These calculated values have been blurred a little, so none is exact

crystal, space group, system, functional, remark, result
monoclinic HfO2, P21/c, nearest-neighbour pair of In at a site normally held by Hf and Y substituting for Hf, approximate HSE06, the host may rearrange around In_Hf–Y_Hf(0), binding energy of the complex formed via In_Hf(0) + Y_Hf(0) → In_Hf–Y_Hf(0) 0.99 eV
4H-silicon carbide, -, vanadium dopant on a Si site, approximate HSE06, -, ε(0/-1) − Ev 2.08 eV
diamond (C), -, complex of interstitial C and a C atom at an interstitial site, approximate HSE06, -, binding energy of the neutral pair 7.02 eV
"Hf0.5Zr0.5O2 in hafnia's polar orthorhombic form, with Hf and Zr in alternate (001) planes", -, W atom occupying a Hf site next to Y replacing a Hf atom, approximate HSE06, some electrons of W_Hf–Y_Hf(-4) may be the host's own, energy of the -2/-4 transition above the valence band top 5.35 eV
wurtzite BeO, -, 1NN complex of one F atom in place of a host O atom with the Li_Be substitutional defect, approximate HSE06, -, energy of the +1/0 transition above the valence band top -0.33 eV
cubic Y2O3, Ia-3, F substituting for O, approximate HSE06, -, position of the +1/-1 level above the VBM 5.21 eV
α-quartz GeO2, P3121, P on Ge's site next to Y on Ge's site, approximate HSE06, Y_Ge can rearrange into a lower defect, binding energy (positive if they attract) (between neutral defects) 5.4 eV
2H-WS2, P63/mmc, nearest-neighbor pair of oxygen on the sulfur site and a carbon atom occupying a sulfur site, approximate HSE06, C_S–O_S(0) has its parts in two layers; C_S–O_S(-1) has its parts in two layers, transition level above valence band (0/-1) 0.61 eV
CaF2, Fm-3m, "-2 state of Ni_Ca + V_Ca complex, fluorite-type, unpaired electrons: 2", approximate r2SCAN, -, hopping barrier for long-range diffusion (in all three dimensions) 1.02 eV
2H-MoS2, P63/mmc, C_S-F_S complex, approximate HSE06, -, transition level for 0/-1 relative to the VBM 0.28 eV
"zircon, ZrSiO4", -, +1 state of In_i, approximate r2SCAN, -, energy barrier for diffusion (excluding formation) (along [0 0 1]) 0.09 eV
wurtzite ZnO, P63mc, single N atom replacing O immediately neighbouring substitutional Li on the Zn site, approximate HSE06, the host may rearrange around Li_Zn–N_O(+4); the host may rearrange around Li_Zn–N_O(+2), transition level above valence band (+4/+2) -0.01 eV
w-AlN, -, nearest-neighbour configuration of Si on the Al sublattice and one Ti atom in place of a host Al atom, approximate HSE06, -, pair binding energy at total charge +1 -0.07 eV
TiO2, -, "interstitial Ta carrying total charge +5, rutile", approximate HSE06, "r2SCAN's barrier changed by -0.34 eV from the smaller supercell to the larger, so it may not be converged in the cell's size; In r2SCAN another form that isn't compact lies up to 0.2 eV below the one that the barrier counts from", migration barrier (within the (0 0 1) plane) 1.42 eV
Sc2O3, Ia-3, "F migration by the vacancy mechanism, bixbyite, on O's site, paired with a vacancy of O, charge +1", approximate HSE06, At the highest saddle the closed shell isn't the lowest electronic state, activation energy for migration (in all three dimensions) 2.65 eV
wurtzite GaN, P63mc, Fe on Ga's site next to interstitial Ga, approximate HSE06, Fe_Ga–Ga_i(+1) has rearranged away from the named sites, binding energy with pair and constituents neutral 3.83 eV
α-Al2O3, R-3c, substitutional C on the Al sublattice paired with substitutional Y on the Al sublattice, approximate HSE06, -, +1/0 level relative to the VBM 4.79 eV
zinc-blende GaP, F-43m, nearest-neighbor pair of a vacant P site and a vacancy on the Ga site, approximate HSE06, the host may rearrange around v_Ga–v_P(-4); v_Ga can rearrange into a lower defect; v_P can rearrange into a lower defect, charge-conserving binding energy for v_Ga(-3) + v_P(-1) → v_Ga–v_P(-4) 0.58 eV
zinc-blende GaAs, -, complex of substitutional C on the As sublattice and a Mg atom occupying a Ga site, approximate HSE06, -, binding energy with pair and constituents neutral -0.13 eV
monoclinic ZrO2, P21/c, C on O's site next to Sr on Zr's site, approximate HSE06, -, binding energy (positive if they attract) (C_O(+2) + Sr_Zr(-2) → C_O–Sr_Zr(0)) 1.74 eV
β-Ga2O3, -, Be_Ga-In_Ga pair, approximate HSE06, -, 0/-1 charge-state transition energy above the VBM 1.54 eV
InGaZnO4, P2/m, "F_i defect directly beside Sn substituting for In, an ordered alloy", approximate HSE06, Sn_In–F_i(+1) is lower with its parts further apart; the host may rearrange around Sn_In–F_i(+1); Sn_In–F_i(0) is lower with its parts further apart; Sn_In–F_i can rearrange into a lower defect, CBM-referenced depth of ε(+1/0) 2.16 eV
hexagonal BN, -, complex of a single H interstitial and O substituting for N at nearest-neighbour separation, approximate HSE06, -, E_C − ε(+1/0) 4.84 eV
zinc-blende InP, F-43m, Be_In-Zn_In pair, approximate HSE06, -, "energy lowering upon pairing, Be_In(-1) + Zn_In(-1) → Be_In–Zn_In(-2) 0.26 eV"
zinc-blende SiGe, F-43m, "complex of C on the Si site and a H atom at an interstitial site, an ordered alloy", approximate HSE06, C_Si–H_i(+1) can rearrange into a lower defect; C_Si–H_i can rearrange into a lower defect, depth of the +1/0 level below the CBM 1.03 eV